Predictions of a model fitted to DFT (not first-principles results):

[ML-r²SCAN+rVV10 with HSE06 band edges] film of Mg(10-11) on FeSi(100) (remark: this method failed a lab check): Schottky barrier to the conduction band = 0.78 eV
[ML-RPBE] RaSn(BO3)2(10-14) slab [No. 148]: *OH adsorption energy ΔE from RPBE = 1.46 eV
[ML-r²SCAN] LuAl3O6 [No. 82]: electronic part of the relative permittivity at the r²SCAN level = 3.21
[ML-r²SCAN+rVV10] Hf3TiAl20Zn4As28 [P-31c]: formation enthalpy = -0.53 eV per atom
[an ML model of a dielectric-dependent hybrid with spin–orbit coupling] KNbO3–SrZr0.5Hf0.5O3 heterointerface, (001) orientation, at the in-plane lattice constant of KTaO3 (remark: this method failed a lab check): valence band offset of KNbO3 with respect to SrZr0.5Hf0.5O3 = 0.43 eV
[ML-r²SCAN] ScRhPdGe2 [No. 119], neutral missing Rh atom, Rh-rich: E_form = 1.33 eV
[ML-r²SCAN] SrLa4Ti4O15 [P-3c1]: G-modulus = 84 GPa
[ML-r²SCAN] MoCu3 [No. 1]: formation enthalpy = 0.12 eV per atom
[ML-r²SCAN+rVV10] Pnma CaSnO3(001) on R-3c GaF3(11-20), fit 2 (remark: this method failed a lab check): work of separation = 2.27 J m-2
[ML-r²SCAN with HSE06 band edges] ZnBeO2 [Pna21], F on O's site (remark: further charges may be stable): ε(+/0) − E_v = 4.56 eV
[ML-r²SCAN+rVV10] NdSb3O9 [No. 63]: G-modulus = 79 GPa
[ML-r²SCAN] Ba6La6Mn3PtO22 [No. 148]: predicted energy band gap = 1.00 eV